* TiFe on Si(111): ML-r²SCAN with HSE06 band edges (remark: this method failed a lab check) electron barrier 0.3 eV
* amorphous Zr0.39Nb0.32Fe0.18Ta0.11: ML-DFT (r2SCAN) (remark: a learned potential made the glass) formation energy 0.2 eV/atom
* CaSnO3(001) (Pnma) grown on YScO3(001) (Pnma), coincidence cell 2: ML-r²SCAN+rVV10 with HSE06 band edges valence offset (film less substrate) -0.6 eV
* junction between GaAs and AlxGa1−xP (x = 0.5), strained to Al0.375Ga0.625P (110): ML-HSE06 + SOC (remark: this method failed a lab check) electron barrier from the first layer into the second 0.0 eV